Predictions of a model fitted to DFT for real and hypothetical materials (not calculations)

With ML-r2SCAN and r2SCAN+rVV10, we obtain for CaGa2Cl8 [I41/acd] a highest polar longitudinal optical phonon frequency of 407 cm^-1.
With ML-r2SCAN and r2SCAN+rVV10, we obtain for Mn5Fe3HgTe9 [P-1] a highest polar longitudinal optical phonon frequency of 239 cm^-1.
Calculations on BaSrTiTe4 [P21/m] with ML-r2SCAN+rVV10 and r2SCAN yield a highest polar longitudinal optical phonon frequency of 317 cm^-1.
With ML-r2SCAN+rVV10 and r2SCAN, we obtain for Ba3Te2Se [P-3m1] a highest polar longitudinal optical phonon frequency of 157 cm^-1.
Calculations on Ni2ZnSnTe4 [I-4] with ML-r2SCAN and r2SCAN+rVV10 yield a highest polar longitudinal optical phonon frequency of 215 cm^-1.
With ML-DFT (r2SCAN), we obtain for K6SbO5Br [F-43m] a highest polar longitudinal optical phonon frequency of 635 cm^-1.
With ML-r2SCAN+U and HSE06, we obtain for Nd2YIn3O9 [P1] a highest polar longitudinal optical phonon frequency of 641 cm^-1.
Calculations on MnNb3O8 [P21/c] with ML-DFT (r2SCAN) yield a highest polar longitudinal optical phonon frequency of 834 cm^-1.
With ML-r2SCAN+U and HSE06, we obtain for KSn2At7 [P2/m] a highest polar longitudinal optical phonon frequency of 162 cm^-1.
Calculations on Co3Se4 [Fd-3m] with ML-r2SCAN and HSE06 yield a highest polar longitudinal optical phonon frequency of 295 cm^-1.
Calculations on CdC2O2In2H6I2 [P-1] with ML-r2SCAN+rVV10 and r2SCAN yield a highest polar longitudinal optical phonon frequency of 3381 cm^-1.
Calculations on GeTe2 [I-42d] with ML-r2SCAN+rVV10 and r2SCAN yield a highest polar longitudinal optical phonon frequency of 246 cm^-1.
Calculations on Ca2P6O17 [P21] with ML-DFT (r2SCAN) yield a highest polar longitudinal optical phonon frequency of 1373 cm^-1.
Calculations on MoO2F2 [Cc] with ML-r2SCAN and r2SCAN+rVV10 yield a highest polar longitudinal optical phonon frequency of 1049 cm^-1.
With ML-r2SCAN+rVV10 and r2SCAN, we obtain for ZnAl2OSe3 [P1] a highest polar longitudinal optical phonon frequency of 712 cm^-1.
Calculations on RaBPO5 [P3221] with ML-DFT (r2SCAN) yield a highest polar longitudinal optical phonon frequency of 1252 cm^-1.